According to ML-DFT-r2SCAN, CaMnY2Se6 (P2_12_12_1) has a largest site-resolved magnetic moment of 3.65 μB.

At the ML-DFT-r2SCAN level, Ti2VO4 (Imma) shows a largest site-resolved magnetic moment of 1.89 μB.

According to ML-r²SCAN+U, Ti2Mn2Si3O11 (P4_332) has a largest site-resolved magnetic moment of 4.3 μB.

According to ML-r²SCAN+U+rVV10, CrV2O7 (P2_1) has a largest site-resolved magnetic moment of 1.67 μB.

According to ML-r²SCAN+rVV10, CoSnO3 (Ibca) has a largest site-resolved magnetic moment of 2.52 μB.

At the ML-DFT-r2SCAN level, Zr3V2Ge3 (P63/mcm) shows a largest site-resolved magnetic moment of 1.44 μB.

At the ML-DFT-r2SCAN level, InScReIr4Ge2 (P4/mmm) shows a largest site-resolved magnetic moment of 0.85 μB.

At the ML-r²SCAN+U level, Ga2Ir4O9 (P-3c1) shows a largest site-resolved magnetic moment of 0.55 μB.